ML estimates for real and hypothetical materials.

According to ML-r2SCAN+U, Ca2MnPdO5 in P-1 has a hole mass of 3.4 m0.

According to ML-r2SCAN+rVV10, C18H22CoN4O16 in P-1 has a hole mass of 19.5 m0.